Q: What does ML-r²SCAN+U give for trigonal NiMn2O8(0001) surface (P-3, trigonal) (from the bulk band edges)?
A: The E_vac − E_VBM is 8.69 eV.

Q: What does ML-r²SCAN+rVV10 give for rhombohedral Sr3ZnAsSe (R-3m, rhombohedral)?
A: The rigidity modulus is 18.6 GPa.

Q: What does ML-r²SCAN give for tetragonal Rh4Pt5(411) surface (I4/mmm, tetragonal)?
A: The electron work function is 5.22 eV.

Task: estimate the ML-r²SCAN+U+rVV10 and HSE06 result for monoclinic CrI2 (chromium(II) iodide) (C2/m, monoclinic).
Answer: static dielectric constant κ 6.7